crystal; space group; method; phonon free energy Fph(100 K) [meV/atom]
Li6MgSn2; C2/m; ML-r2SCAN meta-GGA; 38.7
ZnFeO2; P63/mmc; ML-r2SCAN+U; 53.2
Ra2As3N3; C2/m; ML-r2SCAN+rVV10; 45.2
Mg2BeZn2Te5; P1; ML-r2SCAN+rVV10; 25.0
MnV2Se2S2; Pba2; ML-r2SCAN+rVV10; 35.7
K5SbF8; I-4; ML-r2SCAN meta-GGA; 29.1
Zn3As2Se6; I-43m; ML-r2SCAN+rVV10; 21.2
CuPt(BO3)2; R-3; ML-r2SCAN meta-GGA; 101.3
SiB2O5; Cmc21; ML-r2SCAN meta-GGA; 122.9
SbNbSe4; C2/m; ML-r2SCAN+rVV10; 19.5
Mg2HfO4; Pbam; ML-r2SCAN meta-GGA; 67.7
AgCu2TaSe4; P-42m; ML-r2SCAN meta-GGA; 20.5
Pt3Si; I4/mmm; ML-r2SCAN meta-GGA; 22.3
LuSI; Pbam; ML-r2SCAN+rVV10; 19.0
CePu2O4; Fd-3m; ML-r2SCAN meta-GGA; 40.9
Al3Cu4BS8; P4bm; ML-r2SCAN meta-GGA; 47.0
Eu(OCN)2; C2/c; ML-r2SCAN meta-GGA; 108.7
Y2CuS4; P21/c; ML-r2SCAN meta-GGA; 32.1
Ca2HoTaO6; P1; ML-r2SCAN meta-GGA; 58.5
Ca3CdMnO6; R-3c; ML-r2SCAN+U; 57.5
CoBa; Pnma; ML-r2SCAN meta-GGA; 9.1
Mg2Cd3Fe2PbF16; P4mm; ML-r2SCAN+U; 41.2
ordered Sc0.25Ga0.75N; Cm; ML-r2SCAN meta-GGA; 73.8
MnCo2Os; Cm; ML-r2SCAN meta-GGA; 32.4
MgGaInTe2Se2; P2; ML-r2SCAN+rVV10; 19.4
Ca8MoN4; F-43m; ML-r2SCAN meta-GGA; 42.6
Ca9Hf2PdO15; P-1; ML-r2SCAN meta-GGA; 58.1
Ca2InNbO6; Fm-3m; ML-r2SCAN meta-GGA; 56.9
Sr3Y8MgSi22; I-4m2; ML-r2SCAN meta-GGA; 37.7
MnIn2Se2O2; P1; ML-r2SCAN meta-GGA; 34.6
NaTaSb4O13; C2/c; ML-r2SCAN meta-GGA; 70.6
CuSe; P2; ML-r2SCAN meta-GGA; 19.8